These calculated values have been blurred a little, so none is exact.

Checked the approximate DFT-r2SCAN change in the band offsets of Al<sub>0.5</sub>Ga<sub>0.5</sub>As relative to GaAs for Al<sub>0.5</sub>Ga<sub>0.5</sub>As on (001) GaAs with Bi substitution for As at the interface (sheet concentration of 1.56×10¹⁴ atoms/cm²) and got about 0.01 eV.
Within approximate r2SCAN+rVV10 with HSE06 band edges, the E<sub>c</sub>(HfSSe) - E<sub>c</sub>(WSi<sub>2</sub>N<sub>4</sub>) for a HfSSe/WSi<sub>2</sub>N<sub>4</sub> heterobilayer comes to about -1.40 eV.
For Zn migration by the interstitial mechanism in GaP (F-43m, zinc-blende, charge +2), we find the approximate DFT-HSE06 E<sub>mig</sub> for 3D diffusion to be about 1.02 eV.
Note on GaSe on ZrNBr: E<sub>c</sub>(GaSe) - E<sub>c</sub>(ZrNBr) with approximate r2SCAN+rVV10 with HSE06 band edges is 1.0 eV.
The approximate r2SCAN+rVV10 prediction for the ideal work of separation of rock-salt ErAs (100) covered by monoclinic CuAl (001) is about 1.8 J/m².
Note on Sb substituting for Ge or Si at the Si/Si<sub>0.75</sub>Ge<sub>0.25</sub>(001) interface (sheet concentration of 1.66×10¹⁴ atoms/cm²) (remark: the alloy is an ordered stand-in): energy to transfer the dopant from the Si<sub>0.75</sub>Ge<sub>0.25</sub> interior to the interface with approximate DFT-r2SCAN is about -0.02 eV.
The approximate HSE06 + SOC data give the E<sub>c</sub>(In<sub>0.375</sub>Al<sub>0.625</sub>P) - E<sub>c</sub>(In<sub>0.5</sub>Al<sub>0.5</sub>As<sub>0.25</sub>P<sub>0.75</sub>) for the interface of In<sub>0.5</sub>Al<sub>0.5</sub>As<sub>0.25</sub>P<sub>0.75</sub> with Al<sub>0.625</sub>In<sub>0.375</sub>P, pseudomorphic on GaAs(001) as about -0.40 eV.
The approximate r2SCAN (VASP, relaxed) data give the segregation energy E<sub>seg</sub> from the bulk for the Ga-doped a-Ti<sub>0.50</sub>Si<sub>0.50</sub>/Si contact (sample 3, dopant on Si site 1 in plane 4, with 4 Si neighbors) as -0.79 eV.
Approximate DFT-HSE06 puts the E<sub>mig</sub> along [0 0 1] for Ge migration by the interstitial mechanism in SiO2 (P3221, α-quartz, charge +2) at 0.4 eV.
